* P-3m1 Pr2O3(01-11)/Pmc2_1 ScAlN2(110) [wurtzite (10-10)] stack, fit 3: ML-r2SCAN+rVV10 with HSE06 band edges (remark: 4f levels left out) VBM of Pr2O3 relative to ScAlN2 -1.24 eV
* Fm-3m K2Se(110)/Pnma GaO2H(100) stack: ML-r2SCAN+rVV10 with HSE06 band edges VBM of K2Se relative to GaO2H 2.76 eV
* I222 Ag2BaSnS4(010)/P4_2/mnm TiO2(101) stack: ML-r2SCAN+rVV10 with HSE06 band edges VBM of Ag2BaSnS4 relative to TiO2 2.26 eV
* C2/c Lu2SiO5(11-1)/I4/mmm BaO2(110) stack, fit 3: ML-r2SCAN+rVV10 with HSE06 band edges VBM of Lu2SiO5 relative to BaO2 -1.07 eV
* P63/mmc MoTe2(0001) on P-4m2 InGaAs2(100) [zincblende (110)]: ML-r2SCAN+rVV10 with HSE06 band edges VBM of MoTe2 relative to InGaAs2 -0.23 eV
* Ibam SiS2(010)/I-42m Cu2CdSnTe4(001) stack: ML-r2SCAN+rVV10 with HSE06 band edges VBM of SiS2 relative to Cu2CdSnTe4 -2.46 eV
* I-42d CuAlS2(110)/Fddd Sc2S3(001) stack: ML-r2SCAN+rVV10 with HSE06 band edges VBM of CuAlS2 relative to Sc2S3 0.49 eV
* R-3m CdCl2(0001)/F-43m SiGe(110) stack: ML-r2SCAN+rVV10 with HSE06 band edges VBM of CdCl2 relative to SiGe -3.81 eV
* P-4m2 InGaP2(100) [zincblende (110)]/P4_12_12 SiO2(100) stack: ML-r2SCAN+rVV10 with HSE06 band edges VBM of InGaP2 relative to SiO2 3.19 eV
* I-42m Cu2ZnSiTe4(001)/Ia-3 La2O3(110) stack: ML-r2SCAN+rVV10 with HSE06 band edges VBM of Cu2ZnSiTe4 relative to La2O3 2.18 eV
* P63/mmc MoS2(0001) on R-3m TlBiS2(01-12): ML-r2SCAN+rVV10 with HSE06 band edges VBM of MoS2 relative to TlBiS2 -0.56 eV
* Fm-3m PbF2(111)/Fd-3m C(111) stack, fit 2: ML-r2SCAN+rVV10 with HSE06 band edges VBM of PbF2 relative to C -0.63 eV